Machine-learning estimates, not calculations

Within ML-predicted r2SCAN+rVV10, P-3m1 Ti2O(10-10) on Cmcm TaB(001) is found to have a work of separation of 5.1 J/m². Within ML-predicted r2SCAN+rVV10, tetragonal AgGaSe2 (103)/tetragonal MgSiAs2 (100) is found to have a work of separation of 1 J/m². trigonal Hf2N2S (01-11)/tetragonal Ba2HfS4 (001) was studied in ML-predicted r2SCAN+rVV10, where its work of separation equals 0.6 J/m². Within ML-predicted r2SCAN+rVV10, the Cr (110)–Ca-terminated CaZrO3 (010) (orthorhombic perovskite structure) interface (remark: this method failed a lab check: a work of adhesion's change between two substrates) is found to have a work of separation of 1.3 J/m². B2 TiRe (110)/β-Mo2N (100) was studied in ML-predicted r2SCAN+rVV10, where its work of separation equals 4.9 J/m². cubic SrHg (111)/tetragonal TaMoN (001) was studied in ML-predicted r2SCAN+rVV10, where its work of separation equals 1.1 J/m². hexagonal CrSb (0001)/SiO2 (001) [P41212] was studied in ML-predicted r2SCAN+rVV10 (remark: this method failed a lab check: work of separation), where its work of separation equals 2.2 J/m². Within ML-predicted r2SCAN+rVV10, cementite-type Cr3C (011)/orthorhombic Bi2GeO5 (110) (remark: this method failed a lab check: work of separation) is found to have a work of separation of 2.5 J/m².